Task: estimate the ML-HSE06 result for Li6CaZr3Cd2F24 (space group I-4).
Answer: electronic part of the relative permittivity (ε_el) 2.26

Q: What does ML-r²SCAN give for the (010) surface plane of Bi4TeS5 (space group Cm)?
A: The E_vac − E_VBM is 5.35 eV.